Machine-learning estimates, not calculations

* 3C-SiC in F-43m, one Ge atom in place of a host Si atom with Ga occupying one C site as its nearest neighbour: ML-HSE06 stabilization energy of the pair in Ga_C(+2) + Ge_Si(0) → Ga_C–Ge_Si(+2) 0.11 eV
* monoclinic HfO2, first-neighbour pair formed by the Hf monovacancy and the O interstitial: ML-estimated HSE06 neutral-state association energy 1.94 eV